- Ni3Cu2 in C2/m: ML-r2SCAN+rVV10 bulk elastic modulus 204 GPa
- In$_{0.5625}$Ga$_{0.4375}$As–Al$_{0.875}$Ga$_{0.125}$As$_{0.125}$Sb$_{0.875}$ heterointerface, pseudomorphic on InAs$_{0.4375}$P$_{0.5625}$(001): ML-HSE06+SOC (remark: this method failed a lab check) valence-band offset (In$_{0.5625}$Ga$_{0.4375}$As minus Al$_{0.875}$Ga$_{0.125}$As$_{0.125}$Sb$_{0.875}$) -0.25 eV
- monoclinic Ge$_{4}$La$_{2}$PdTi$_{3}$ in Cm: ML-DFT-r2SCAN E$_{f}$ -0.80 eV atom⁻¹
- amorphous Ta41Bi27Te32: ML-r2SCAN+rVV10 (remark: a learned potential made the glass) formation energy E$_{f}$ 0.00 eV atom⁻¹
- triclinic Ba$_{4}$Ge$_{2}$LiN$_{5}$O in P$\bar{1}$: ML-DFT-r2SCAN elastic shear modulus 28.0 GPa
- tetragonal Ag$_{2}$GaNb$_{2}$ in I4/mmm, neutral niobium vacancy, Nb-rich regime: ML-DFT-r2SCAN E$_{form}$ 1.98 eV
- TmLa2O4Br in P4/mmm: ML-DFT-r2SCAN hole effective mass m$_{h}$* 1.75 m₀
- NbC (100) contact to 1L-GaS: ML-r2SCAN+rVV10 with HSE06 band edges (remark: this method failed a lab check) n-type SBH 0.29 eV
- tetragonal As$_{2}$BeSi in I$\bar{4}$2d, arsenic vacancy, growth conditions most conducive to defect formation: ML-r2SCAN with HSE06 band edges (remark: further charges may be stable) ΔH$_{f}$ (E$_{F}$ = E$_{VBM}$ + E$_{g}$/2) 2.90 eV
- a-InGeZnO$_{x}$ (In:Ge:Zn = 51:34:15): ML-r2SCAN+rVV10 (remark: a learned potential made the glass) mass per unit volume 5.90 g/cc
- tetragonal AsNbO$_{5}$ in P4/n, lithium interstitial, growth conditions most conducive to defect formation: ML-r2SCAN with HSE06 band edges (remark: further charges may be stable) ΔH$_{f}$ (E$_{F}$ = E$_{VBM}$ + E$_{g}$/2) -0.19 eV
- In2AlN3 in I-4m2: ML-r2SCAN+rVV10 E$_{f}$ -0.57 eV atom⁻¹
- orthorhombic Cl$_{3}$IRe in Pbca: ML-DFT-HSE06 estimated E$_{gap}$ 2.10 eV
- amorphous Sn30Te66Se4: ML-r2SCAN+rVV10 (remark: a learned potential made the glass) formation energy E$_{f}$ -0.04 eV atom⁻¹
- Mg2Mo4Ge5 in Pnma: ML-DFT-HSE06 estimated E$_{gap}$ 0.00 eV
- Tl2MnF4 in I4/mmm: ML-r2SCAN+U and HSE06 static dielectric constant κ 21.7